Calculated results with some random noise added

crystal	case	theory	remark	binding energy (positive if they attract) (Al_Hf(0) + Mg_Hf(0) → Al_Hf–Mg_Hf(0)) [eV]
ferroelectric orthorhombic HfO₂	complex of an aluminum-on-hafnium substitution and a magnesium-on-hafnium substitution	approximate HSE06 hybrid DFT	the host may rearrange around Al_Hf–Mg_Hf(0); the host may rearrange around Mg_Hf(0)	0.69